These calculated values have been blurred a little, so none is exact

alpha-quartz silica (No. 154), potassium–gallium defect pair (K_{i}–Ga_{Si}) / approximate DFT-HSE06 / binding energy E_b (> 0 is attractive) for (Ga_{Si}–K_{i}) (q = 0) from Ga_{Si} (q = -1) + K_{i} (q = +1): 1.37 eV
monoclinic HfO2 (P21/c), Si on Hf's site next to Ti on Hf's site / approximate DFT-HSE06 (remark: Si_Hf–Ti_Hf(-4) may not be converged; some electrons of Si_Hf(-2) may be the host's own) / binding energy E_b (> 0 is attractive) for E_F at the CBM: -0.29 eV